Surrogate-model predictions

formula	symmetry	functional	zero point energy [meV/atom]
Al2MgTe4	P4/nbm, #125	ML-r2SCAN+rVV10	31
Ge2IrO13PbZr3	Cmm2, #35	ML-DFT-r2SCAN	67
Li3Bi3Te2O12	Ia-3d	ML-DFT-r2SCAN	65
BeIrO6Sr3	R-3c, #167	ML-DFT-r2SCAN	61
C3HfZr2	P-3m1, #164	ML-DFT-r2SCAN	69
Ca5NiO6	C2/m, #12	ML-DFT-r2SCAN	55
GeMnPd	P-62m, #189	ML-DFT-r2SCAN	27
B3H2Mo4W6	R-3m, #166	ML-DFT-r2SCAN	65
F6Rb2Zn	Fm-3m, #225	ML-DFT-r2SCAN	39
BrO9V3Zr	P-6m2, #187	ML-DFT-r2SCAN	70
Al3RhSe8Ti	Pnma, #62	ML-DFT-r2SCAN	36
As6O24Ti3W	Pma2, #28	ML-DFT-r2SCAN	78